# Learned estimates of DFT results for real and hypothetical materials

[ML-G0W0 with spin-orbit coupling] triclinic BiHfLiSrS5 (P-1): estimated band gap = 2.27 eV
[ML-HSE06] monoclinic Ga2InSb3 (Cc): estimated band gap = 0.65 eV
[ML-HSE06] rhombohedral CaRb4F6 (R-3c): estimated band gap = 7.90 eV
[ML-GW (G₀W₀@HSE06)] monoclinic ZrMo2BaO9 (P21): estimated band gap = 5.95 eV